Surrogate-model predictions

We ran ML-predicted r²SCAN+rVV10 on I-42d CdSiAs2(101) on Fm-3m PbS(100) and found that its ideal work of separation is 0.31 J m⁻².

We ran ML-predicted r²SCAN+rVV10 on Pna2_1 CdP2(100)/Cm AlGa3N4(010) [wurtzite (11-20)] and found that its ideal work of separation is 1.05 J m⁻².

We ran ML-predicted r²SCAN+rVV10 on I4/mcm CoSn2(101)/Pmn2_1 Cu2CdSiSe4(010) (remark: this method failed a lab check: work of separation) and found that its ideal work of separation is 0.68 J m⁻².

When P6/mmm BaAg5(0001)/Fm-3m LaS(100) is calculated with ML-predicted r²SCAN+rVV10, the ideal work of separation is 1.13 J m⁻².

We ran ML-predicted r²SCAN+rVV10 on Cmcm ZrTe5(010)/R-3m RbHoS2(11-20) (remark: this method failed a lab check: work of separation) and found that its ideal work of separation is 0.3 J m⁻².

When P-3m1 TiSe2(0001)/Pm-3m RuAl(111) is calculated with ML-predicted r²SCAN+rVV10, the ideal work of separation is 2.06 J m⁻².

When I4_1md NbP(001)/P-3m1 CaMg2Bi2(0001) is calculated with ML-predicted r²SCAN+rVV10 (remark: this method failed a lab check: work of separation), the ideal work of separation is 2 J m⁻².

When Ce(111)/V-terminated V3Si(111) (A15 type) is calculated with ML-predicted r²SCAN+rVV10 (remark: this method has passed no lab check, and failed one on pairs that react), the ideal work of separation is 3.19 J m⁻².